Surrogate-model predictions

| Crystal | Space group | Case | Theory | Remark | Result |
|---|---|---|---|---|---|
| diamond cubic Si | - | Be_Si-V_Si complex | estimated HSE06 | shallow levels aren't counted | -1/-2 thermodynamic level (from VBM) 0.87 eV |
| C | Fd-3m | Se_C–V_C pair, q = +1, diamond-cubic | estimated r2SCAN | - | hopping barrier for long-range diffusion 8.83 eV |
| monoclinic ZrO2 | - | Be_Zr-La_Zr complex | ML-HSE06 | - | binding energy (positive if they attract) (Be_Zr(+1) + La_Zr(-1) → Be_Zr–La_Zr(0)) 1.74 eV |
| wurtzite GaN | P63mc | single F interstitial directly beside Zr substituting for Ga | surrogate HSE06 | - | binding energy for all-neutral constituents 3.56 eV |
| θ-Al2O3 | - | H atom at an interstitial site beside Y replacing an Al atom | ML-predicted HSE06 | shallow levels aren't counted | transition level above valence band (+1/-1) 4.26 eV |
| HfZrO4 | Pc | Al_Hf-B_Hf complex, an ordered alloy | ML-HSE06 | shallow levels aren't counted | +1/0 charge-state transition energy above the VBM 0.76 eV |
| BN | - | interstitial Co atom in the +1 charge state, hexagonal | surrogate HSE06 | - | migration barrier 0.21 eV |
| monoclinic Ga2O3 | - | Be on Ga's site next to Mn on Ga's site | surrogate HSE06 | shallow levels aren't counted | CBM-referenced depth of ε(+1/0) 3.05 eV |
| germanium | - | complex of a P atom occupying a Ge site and interstitial C | ML-estimated HSE06 | - | complex binding energy with E_F at the conduction band's bottom 1 eV |
| anatase TiO2 | - | Ni in interstitial configuration in the +4 charge state | ML-HSE06 | - | long-range migration barrier 1.12 eV |
| InGaAs2 | P-4m2 | interstitial Fe atom carrying total charge +3, ordered zinc-blende | ML-predicted r2SCAN | - | hopping barrier for long-range diffusion 0.81 eV |
| monoclinic HfO2 | - | Re substituting for Hf and the O monovacancy side by side | ML-HSE06 | - | charge-conserving binding energy for Re_Hf(0) + v_O(0) → Re_Hf–v_O(0) 0.93 eV |
| wurtzite ZnO | P63mc | nearest-neighbour pair of K at an interstitial site and Li at a site normally held by Zn | surrogate HSE06 | - | complex binding energy with E_F at the valence band's top 0.72 eV |
| zircon (ZrSiO4) | - | N interstitial and Lu at a site normally held by Zr on neighbouring sites | ML-predicted HSE06 | - | binding energy (positive if they attract) (Lu_Zr(-1) + N_i(0) → Lu_Zr–N_i(-1)) 0.24 eV |
| cuprite (Cu2O) | - | Ca at a site normally held by Cu in the first coordination shell of the Li-on-Cu substitution | ML-HSE06 | shallow levels aren't counted | transition level above valence band (+1/-1) 1.88 eV |
| La2O3 | P-3m1 | interstitial Ta atom with charge 0, hexagonal | estimated r2SCAN | - | hopping barrier for long-range diffusion 1.28 eV |
| ZnS | F-43m | Al hopping via vacancies, zinc-blende, on Zn's site, paired with a vacancy of Zn, charge -1 | ML-HSE06 | - | migration barrier 1.64 eV |
| alpha-quartz SiO2 | P3221 | Nb_Si substitution paired with an Y_Si substitution | ML-HSE06 | - | neutral binding energy 3.96 eV |
| zinc-blende InP | - | nearest-neighbor pair of a H interstitial and substitutional Ta on the In sublattice | ML-predicted HSE06 | - | fixed-charge binding energy (q = +3) -0.53 eV |
| Si2N2O | Cmc21 | first-neighbour pair formed by one Ta atom in place of a host Si atom and a single Se atom replacing O | surrogate HSE06 | shallow levels aren't counted | location of ε(+2/+1) above the valence band edge 0.27 eV |
| 3C-SiC | - | Se-on-Si substitution in the first coordination shell of Sn on the C sublattice | ML-HSE06 | shallow levels aren't counted | +2/+1 level, VBM-referenced 1.71 eV |
| zinc-blende SiGe | F-43m | nearest-neighbor pair of phosphorus in place of one germanium atom and substitutional bromine on the germanium sublattice, an ordered alloy | surrogate HSE06 | - | fixed-charge binding energy for Br_Ge(-1) + P_Ge(+1) → Br_Ge–P_Ge(0) 0.66 eV |
| quartz-type GeO2 | - | nearest-neighbor pair of zirconium replacing a germanium atom and substitutional nitrogen on the oxygen sublattice | ML-HSE06 | shallow levels aren't counted | +3/+2 ionization level above the VBM 0.77 eV |
| bixbyite In2O3 | - | interstitial Pd atoms, q = +4 | ML-r2SCAN | - | hopping barrier for long-range diffusion 1.73 eV |